Estimates, from a fitted model

compound | ML-estimated average atomic volume [Å³]
K3InS3 29.9
Rb8Eu2Zr3S13 29.6
H6Ti4S2O3 [P21/c] 10.09
Ti2NbH4Br4O2 17.40
CsFe3H6Se2O14 [R-3m] 11.44
Ba2GeS3F2 23.1
YC8BrO8 16.50
F2Mg2O3Se 11.78